Crystal, Space group, Functional, E_form [eV per atom]
Ca3CuAl3Sn2, P4mm, ML-r2SCAN, -0.5